Surrogate-model predictions

Rh(111) in contact with SrF2(111); ML-predicted r2SCAN+rVV10 (remark: this method failed a lab check: a work of adhesion's change between two substrates); interface separation energy 0.6 J m⁻²
cubic ScPd3(100)/cubic HfN(100) stack; ML-predicted r2SCAN+rVV10; work of separation per unit area 3.1 J m⁻²
rock-salt InTe(111)/trigonal Ni2In3(01-11) stack; ML-predicted r2SCAN+rVV10; work of separation per unit area 1.2 J m⁻²
cubic MgTe2(100)/tetragonal Ba2HfS4(001) stack; ML-predicted r2SCAN+rVV10; work of separation per unit area 0.6 J m⁻²
CuPd(110) in contact with TaSi2(10−11); ML-predicted r2SCAN+rVV10 (remark: this method has passed no lab check, and failed one on pairs that react); interface separation energy 3.9 J m⁻²
orthorhombic PdSi(011)/tetragonal Nb4N5(100) stack; ML-predicted r2SCAN+rVV10; work of separation per unit area 1.9 J m⁻²
CsCl-type PrHg(110)/TaN(10-10) [P-6m2] stack; ML-predicted r2SCAN+rVV10; work of separation per unit area 2.1 J m⁻²
CsCl-type TbZn(100)/cubic MgAl2O4(100) stack; ML-predicted r2SCAN+rVV10 (remark: this method failed a lab check: work of separation); work of separation per unit area 2.7 J m⁻²
P63/mmc Mg(10-10) on Fddd TiGe2(111); ML-predicted r2SCAN+rVV10; work of separation per unit area 1.5 J m⁻²
cubic TaIr3(100)/cubic YZn(110) stack; ML-predicted r2SCAN+rVV10; work of separation per unit area 4.5 J m⁻²
cubic AuZn(100)/cubic AgBr(100) stack; ML-predicted r2SCAN+rVV10 (remark: this method failed a lab check: work of separation); work of separation per unit area 1.1 J m⁻²
tetragonal Ta5Ge3(110)/orthorhombic NiSi(111) stack; ML-predicted r2SCAN+rVV10; work of separation per unit area 4 J m⁻²